According to ML-HSE06, MgBeO2 [R-3m] has a predicted least direct gap of 7.51 eV.
At the ML-r2SCAN level, Hf4MgTi3In3 [P-42m, No. 111] shows a net magnetic moment of 0.001 μB/atom.
At the ML-r2SCAN level, TiCoSb [Pnma, No. 62] shows a highest plasma frequency of 1.12 eV.
At the ML-r2SCAN level, ScCdCrS4 [Imma, No. 74] shows an elastic constant (C33) of 107 GPa.